Estimates, from a fitted model

ML-estimated thermal conductivity k [W/(m K)]:
SrPbSe3BiF (P4/nmm): 0.70
Bi9Br2: 0.52
Sr4SbPO: 1.16
Sc3Al5O12: 10.8
BeHAsO4: 7.2
HfGe0.9016Si0.0184O: 12.8
Al2S2Se: 3.28
Nd2ZnSnP4: 2.34
Pb4Zr3S10: 0.92
Sr4ErB3O10: 1.56
CdHfS3: 1.63
Mg0.88Zn0.12O (Fm-3m): 9.7
Cs2.9Na0.1Bi2I6Cl3 (P-3m1): 0.204
BeP: 16.6
EuTm2Te4 (Pnma): 0.93
LuYK2F8: 2.74
Al4SnTe4: 1.71
CsGdTi2O6: 1.69
SrH4SO6: 1.04
KY(MoO4)2: 3.06
Bi2Si2O7 (C2/m): 2.26
MnPO3: 3.74
ScP0.25N0.75: 13.7
In5Sb3SiTe: 1.83
SmTm3SiO8: 2.10
ZrH2TeO6: 4.03
Cs2SrO2: 1.03
MgGeS2: 2.54
Cs4SmSi2F15: 0.81
LuSbSe2O: 1.49
CsRb2LuGe5O13: 1.63
WS0.0294O0.9506: 13.6